Neural-network predictions for known or invented materials (not simulated directly)

[ML-r²SCAN, quasi-harmonic to first order] cubic niobium bismuth antimonide Nb6BiSb in Pm-3, cubic: mean linear thermal expansion at 300 K by r2SCAN = 7.3 10⁻⁶/K
[ML-r²SCAN+U] PbZr3O2 in P-4m2: mean linear thermal expansion at 300 K = 9.1 ppm/K
[ML-r²SCAN+rVV10, quasi-harmonic to first order] rhombohedral La3AsTe3 in R3c, rhombohedral: mean linear thermal expansion at 300 K by r2SCAN = 13.1 10⁻⁶/K
[ML-r²SCAN, quasi-harmonic to first order] orthorhombic aluminum tin oxide Al2SnO5 in Pmmn, orthorhombic: mean linear thermal expansion at 300 K by r2SCAN = 5.8 10⁻⁶/K
[ML-r²SCAN+rVV10] cubic tin selenide SnSe in Fm-3m, cubic: mean linear thermal expansion at 300 K = 22.7 ppm/K
[ML-r²SCAN, quasi-harmonic to first order] hexagonal tantalum vanadium boride Ta3VB8 in P6/mmm, hexagonal: mean linear thermal expansion at 300 K by r2SCAN = 6.3 10⁻⁶/K
[ML-r²SCAN, quasi-harmonic to first order] monoclinic strontium yttrium gallium oxide Sr6Y2Ga4O15 in C2/c, monoclinic: mean linear thermal expansion at 300 K by r2SCAN = 9.7 10⁻⁶/K
[ML-r²SCAN] tetragonal tungsten silicide W2Si in I4/mcm, tetragonal: mean linear thermal expansion at 300 K = 5.9 ppm/K
[ML-r²SCAN, quasi-harmonic to first order] ScCu2Ir in Fm-3m: mean linear thermal expansion at 300 K by r2SCAN = 12.1 10⁻⁶/K
[ML-r²SCAN+rVV10, quasi-harmonic to first order] rhombohedral potassium beryllium antimonide K4BeSb2 in R-3m, rhombohedral: mean linear thermal expansion at 300 K by r2SCAN = 27.0 10⁻⁶/K
[ML-r²SCAN, quasi-harmonic to first order] Ba2BiTc3O7 in Pmmm: mean linear thermal expansion at 300 K by r2SCAN = 8.9 10⁻⁶/K
[ML-r²SCAN, quasi-harmonic to first order] TiPdIr2 in P4/mmm: mean linear thermal expansion at 300 K by r2SCAN = 7.9 10⁻⁶/K
[ML-r²SCAN] Zn2Ge2As3Sb in C2: mean linear thermal expansion at 300 K = 7.5 ppm/K
[ML-r²SCAN, quasi-harmonic to first order] monoclinic scandium titanium indium nitride Sc2Ti6In4N5 in P2/m, monoclinic: mean linear thermal expansion at 300 K by r2SCAN = 8.9 10⁻⁶/K
[ML-r²SCAN] monoclinic ZnCO3 in C2/c, monoclinic: mean linear thermal expansion at 300 K = 11.8 ppm/K
[ML-r²SCAN, quasi-harmonic to first order] orthorhombic barium zinc oxide BaZn15O16 in Cmmm, orthorhombic: mean linear thermal expansion at 300 K by r2SCAN = 10.0 10⁻⁶/K
[ML-r²SCAN, quasi-harmonic to first order] GaNi2Si in P63/mmc: mean linear thermal expansion at 300 K by r2SCAN = 11.4 10⁻⁶/K
[ML-r²SCAN+U] monoclinic lanthanum technetium oxide La5Tc2O12 in C2/m, monoclinic: mean linear thermal expansion at 300 K = 7.2 ppm/K
[ML-r²SCAN, quasi-harmonic to first order] monoclinic scandium calcium telluride ScCa4Te8 in C2/m, monoclinic: mean linear thermal expansion at 300 K by r2SCAN = 15.7 10⁻⁶/K
[ML-r²SCAN, quasi-harmonic to first order] monoclinic Ca5MgGa2NiSn12 in C2/m, monoclinic: mean linear thermal expansion at 300 K by r2SCAN = 18.1 10⁻⁶/K
[ML-r²SCAN+U] orthorhombic tantalum tungsten oxide TaWO4 in Cmmm, orthorhombic: mean linear thermal expansion at 300 K = 2.7 ppm/K
[ML-r²SCAN, quasi-harmonic to first order] cubic tungsten rhodium carbide W4Rh2C in Fd-3m, cubic: mean linear thermal expansion at 300 K by r2SCAN = 5.9 10⁻⁶/K
[ML-r²SCAN] alpha-Ti3SiC2: mean linear thermal expansion at 300 K = 6.9 ppm/K
[ML-r²SCAN] orthorhombic rubidium palladium selenide Rb2Pd3Se4 in Fmmm, orthorhombic: mean linear thermal expansion at 300 K = 19.1 ppm/K
[ML-r²SCAN, quasi-harmonic to first order] monoclinic barium bismuth scandium telluride BaBiScTe4 in C2, monoclinic: mean linear thermal expansion at 300 K by r2SCAN = 16.5 10⁻⁶/K
[ML-r²SCAN] Cu2CdS3 in Imm2: mean linear thermal expansion at 300 K = 7.9 ppm/K
[ML-r²SCAN+rVV10, quasi-harmonic to first order] La2AlP3 in Pnma: mean linear thermal expansion at 300 K by r2SCAN = 9.7 10⁻⁶/K
[ML-r²SCAN] tetragonal Mg4RhCu intermetallic in I422, tetragonal: mean linear thermal expansion at 300 K = 14.6 ppm/K
[ML-r²SCAN, quasi-harmonic to first order] Sr3BiN in P63/mmc: mean linear thermal expansion at 300 K by r2SCAN = 14.7 10⁻⁶/K
[ML-r²SCAN, quasi-harmonic to first order] trigonal zirconium nitride ZrN in P3m1, trigonal: mean linear thermal expansion at 300 K by r2SCAN = 5.9 10⁻⁶/K
[ML-r²SCAN, quasi-harmonic to first order] hexagonal calcium iridium hydride CaIr6H4 in P-6m2, hexagonal: mean linear thermal expansion at 300 K by r2SCAN = 7.9 10⁻⁶/K
[ML-r²SCAN, quasi-harmonic to first order] Na2MgSiO4 in C2: mean linear thermal expansion at 300 K by r2SCAN = 13.4 10⁻⁶/K